Estimates for ideal, clean interfaces

When Mo3Ge(100) [Pm-3n] on top of NaI(110) [Fm-3m] is calculated with ML-predicted r2SCAN+rVV10 (remark: this method failed a lab check: work of separation), the W_sep is 0.73 J m⁻². When ZrGe(110) [Pnma] on top of CoAsS(010) [Pca21] is calculated with ML-predicted r2SCAN+rVV10 (remark: this method failed a lab check: work of separation), the W_sep is 1.9 J m⁻². We ran ML-predicted r2SCAN+rVV10 on Cmcm ScSi(010) on Cmcm ZrTe5(010) and found that its W_sep is 1.06 J m⁻². We ran ML-predicted r2SCAN+rVV10 on P42/m PdS(001) on Pm-3m KZnF3(100) and found that its W_sep is 0.69 J m⁻². When the RuAl(110)/InTaO4(010) (wolframite structure) interface is calculated with ML-predicted r2SCAN+rVV10 (remark: this method failed a lab check: a work of adhesion's change between two substrates), the W_sep is 1.96 J m⁻². When PrH2(111) [Fm-3m] on top of HfO2(10-1) [P21/c] is calculated with ML-predicted r2SCAN+rVV10 (remark: this method failed a lab check: work of separation), the W_sep is 1.4 J m⁻². When the Au(111)/YPO4(100) (zircon structure) interface is calculated with ML-predicted r2SCAN+rVV10 (remark: this method failed a lab check: a work of adhesion's change between two substrates), the W_sep is 0.62 J m⁻². We ran ML-predicted r2SCAN+rVV10 on P63mc GaN(0001)A on R-3m CsICl2(01-12) and found that its W_sep is 1.01 J m⁻². When LaMg(100) [Pm-3m] on top of MoP(0001) [P-6m2] is calculated with ML-predicted r2SCAN+rVV10, the W_sep is 3.26 J m⁻². We ran ML-predicted r2SCAN+rVV10 on NbAs(103) [I41md] on top of PtSb(10-10) [P63/mmc] and found that its W_sep is 1.03 J m⁻². We ran ML-predicted r2SCAN+rVV10 on Bi(0001) on Ta-ended TaN(10−11) (tungsten carbide structure) (remark: this method has passed no lab check, and failed one on pairs that react) and found that its W_sep is 1.57 J m⁻². When the Au(001)/GaN(11−20) (wurtzite structure) interface is calculated with ML-predicted r2SCAN+rVV10 (remark: this method failed its lab check), the W_sep is 1.46 J m⁻².